ML estimates for materials that may not exist.

According to ML-r²SCAN with HSE06 band edges, a Sc vacancy (V_{Sc}) in ScPO4 (P4/mnc) (in the growth that favours it most) (remark: further charges may be stable) has a formation energy with the Fermi level at midgap of 1.1 eV.

At the ML model of the study of a defect (r²SCAN+rVV10, against HSE06's band edges) level, an interstitial B atom (B_{i}) in SiSeS (P2_1/c) (remark: further charges may be stable) shows a ΔH_f of the defect at E_F = E_VBM + E_g/2 in its most favorable growth limit of 2.6 eV.

At the ML-r²SCAN+rVV10 with HSE06 band edges level, interstitial Se in ScSbSe3 (C2/m) (in the growth that favours it most) (remark: further charges may be stable) shows a formation energy with the Fermi level at midgap of 1.1 eV.

At the ML model of the study of a defect (r²SCAN+rVV10, against HSE06's band edges) level, interstitial Si in GeAs2Se4 (R-3m) (remark: further charges may be stable) shows a ΔH_f of the defect at E_F = E_VBM + E_g/2 in its most favorable growth limit of 1.4 eV.

At the ML-r²SCAN+rVV10 with HSE06 band edges level, interstitial S in Sr4Pu3Cu3S10 (P-1) (in the growth that favours it most) (remark: further charges may be stable) shows a formation energy with the Fermi level at midgap of 1.3 eV.

According to ML-r²SCAN+rVV10 with HSE06 band edges, the Sr self-interstitial (Sr_{i}) in CaSrSe2 (P4/nmm) (in the growth that favours it most) (remark: further charges may be stable) has a formation energy with the Fermi level at midgap of 2.1 eV.

According to an ML model of the study of a defect (r²SCAN+rVV10, against HSE06's band edges, with one trapped carrier's self-interaction removed), Se on F's site in Ag2ThF6 (P-62m) (remark: further charges may be stable) has a ΔH_f of the defect at E_F = E_VBM + E_g/2 in its most favorable growth limit of 3.2 eV.

At the ML-r²SCAN+rVV10 with HSE06 band edges level, interstitial H in Sr3Al2As4 (C2/c) (in the growth that favours it most) (remark: further charges may be stable) shows a formation energy with the Fermi level at midgap of 1.1 eV.

At the ML-r²SCAN with HSE06 band edges level, an O vacancy (V_{O}) in MgZr4P6O24 (R-3) (in the growth that favours it most) (remark: further charges may be stable) shows a formation energy with the Fermi level at midgap of 1.5 eV.

According to ML-r²SCAN with HSE06 band edges, Na at the Sr position (Na_{Sr}) in Sr2BaF6 (I4/mmm) (in the growth that favours it most) (remark: further charges may be stable) has a formation energy with the Fermi level at midgap of -1.0 eV.

At the ML-r²SCAN with HSE06 band edges level, Na at the Zn position (Na_{Zn}) in ZnSiAsP (I2_12_12_1) (in the growth that favours it most) (remark: further charges may be stable) shows a formation energy with the Fermi level at midgap of 1.3 eV.

According to ML-r²SCAN+rVV10 with HSE06 band edges, the Se self-interstitial (Se_{i}) in La2GeSe4 (Fd-3m) (in the growth that favours it most) (remark: further charges may be stable) has a formation energy with the Fermi level at midgap of 0.6 eV.

According to ML-r²SCAN+rVV10 with HSE06 band edges, a Mg vacancy (V_{Mg}) in Zn4MgS5 (I-4) (in the growth that favours it most) (remark: further charges may be stable) has a formation energy with the Fermi level at midgap of 1.4 eV.

According to ML-r²SCAN with HSE06 band edges, N at the Si position (N_{Si}) in Sb2Si3S6 (P-1) (in the growth that favours it most) (remark: further charges may be stable) has a formation energy with the Fermi level at midgap of 3.1 eV.

At the ML-r²SCAN with HSE06 band edges level, Pt vacancy in ZrSiH2PtSe2 (P-1) (in the growth that favours it most) (remark: further charges may be stable) shows a formation energy with the Fermi level at midgap of 2.1 eV.

According to ML-r²SCAN with HSE06 band edges, a Te vacancy (V_{Te}) in Be15Sr2Sb6Te12S2 (C2) (in the growth that favours it most) (remark: further charges may be stable) has a formation energy with the Fermi level at midgap of 2.7 eV.

According to ML-r²SCAN with HSE06 band edges, Li at the Sr position (Li_{Sr}) in Sr6ScAlB6O18 (R-3) (in the growth that favours it most) (remark: further charges may be stable) has a formation energy with the Fermi level at midgap of 0.0 eV.

At the ML-r²SCAN with HSE06 band edges level, Gd on Cu's site in BaCu6Ge2S8 (Pbcm) (in the growth that favours it most) (remark: further charges may be stable) shows a formation energy with the Fermi level at midgap of 2.3 eV.

At the ML-r²SCAN with HSE06 band edges level, an O vacancy (V_{O}) in MnMg2O4 (Fd-3m) (in the growth that favours it most) (remark: further charges may be stable) shows a formation energy with the Fermi level at midgap of 1.8 eV.

According to ML-r²SCAN+rVV10 with HSE06 band edges, Sn at the As position (Sn_{As}) in Ga2InAs3 (Cc) (in the growth that favours it most) (remark: further charges may be stable) has a formation energy with the Fermi level at midgap of 0.9 eV.

According to an ML model of the study of a defect (r²SCAN+rVV10, against HSE06's band edges), O at the As position (O_{As}) in SrRbAsS4 (P2_1/m) (remark: further charges may be stable) has a ΔH_f of the defect at E_F = E_VBM + E_g/2 in its most favorable growth limit of 2.5 eV.

At the ML-r²SCAN+rVV10 with HSE06 band edges level, Sb on S's site in LaPS4 (I41/acd) (in the growth that favours it most) (remark: further charges may be stable) shows a formation energy with the Fermi level at midgap of 2.0 eV.

At the ML model of the study of a defect (r²SCAN, against HSE06's band edges) level, Ni at the Cu position (Ni_{Cu}) in ZnCu2SiSe2S2 (C2) (remark: further charges may be stable) shows a ΔH_f of the defect at E_F = E_VBM + E_g/2 in its most favorable growth limit of 0.9 eV.

At the ML model of the study of a defect (r²SCAN+rVV10, against HSE06's band edges) level, P at the Se position (P_{Se}) in CdMg3Se4 (P-43m) (remark: further charges may be stable) shows a ΔH_f of the defect at E_F = E_VBM + E_g/2 in its most favorable growth limit of 1.5 eV.